# Values estimated by a neural network for known or invented materials (not calculations)

Ca2Ge5N8 (Cc) / ML-r²SCAN / r2SCAN gap without the coupling 2.71 eV